Surrogate-model predictions

According to ML-r2SCAN+rVV10, BaGeF<sub>6</sub> (01-12) [R-3m] covered by ZnV<sub>2</sub>O<sub>6</sub> (201) [C2/m] has a work of separation of 0.66 J/m².